Calculated results with some random noise added

Crystal & Space group & System & Functional & Remark & Binding energy E$_{b}$ for ($\mathrm{Ca_{Hf}}$–$\mathrm{N_{O}}$)$^{•••}$ formed from $\mathrm{Ca_{Hf}}^{×}$ + $\mathrm{N_{O}}^{•••}$ (isolated defects minus complex) [eV] \\
\hline
monoclinic HfO2 & P21/c & Ca on Hf's site next to N on O's site & approximate hybrid DFT (HSE06) & the host may rearrange around Ca_Hf(0); the host may rearrange around N_O(+3) & 2.66 \\